These calculated values have been blurred a little, so none is exact.

Approximate HSE E_bind (positive means attraction) for (N_{O}–Si_{Ga})^{2+} formed from N_{O}^{+} + Si_{Ga}^{+} for N on O's site next to Si on Ga's site in beta-Ga2O3 (C2/m): -0.39 eV.
The short answer is that the approximate PBE0 E_bind (positive means attraction) for (Hf_{Al}–Mg_{Al})^{0} formed from Hf_{Al}^{+} + Mg_{Al}^{-} for the Hf_{Al}–Mg_{Al} pair in wurtzite aluminum nitride is 0.9 eV.
Approximate r²SCAN | the V_{O}–V_{O} pair in monoclinic zirconium dioxide (#14) | E_bind (positive means attraction) for (V_{O}–V_{O})^{3+} formed from V_{O}^{+} + V_{O}^{2+} | -0.30 eV
When the N_{i}–N_{i} pair in m-hafnia (remark: N_i–N_i(+6) may not be converged; N_i can rearrange into a lower defect) is treated with approximate HSE, the E_bind (positive means attraction) for Fermi level at the host's own trapped hole's level is -1.2 eV.
The approximate r²SCAN number for the E_bind (positive means attraction) for (Ga_{Al}–V_{N})^{2+} formed from Ga_{Al}^{0} + V_{N}^{2+} of the Ga_{Al}–V_{N} pair in wurtzite aluminum nitride is about 0.41 eV.
This section concerns the Na_{Zn}–Na_{Zn} pair in wurtzite zinc oxide (remark: a level of Na_Zn may be missing), whose E_bind (positive means attraction) for (Na_{Zn}–Na_{Zn})^{2-} formed from Na_{Zn}^{-} + Na_{Zn}^{-} in approximate HSE is -0.72 eV.
System: the Ga_{Mg}–Ti_{Mg} pair in rocksalt magnesium oxide; functional: approximate r²SCAN; E_bind (positive means attraction) for (Ga_{Mg}–Ti_{Mg})^{2+} formed from Ga_{Mg}^{+} + Ti_{Mg}^{+}: -0.4 eV.
